Properties predicted by machine learning for materials that may not exist.

ML-DFT (r2SCAN) run on Hf10Ti2Zn2B19 (space group R-3m, #166) (remark: without LO-TO splitting) finished: highest phonon wavenumber at q = 0 (without LO–TO splitting) = 797 cm-1